According to ML-r²SCAN, trigonal ordered Hf$_{3.5}$Zr$_{3.5}$Pt$_{2}$C$_{6}$ (#162) has an incompressibility of 210 GPa.
At the ML-r2SCAN+rVV10 level, 2L-MnSiSe$_{3}$ (remark: this method failed a lab check) shows a work of separation W$_{sep}$ of 0.26 J m-2.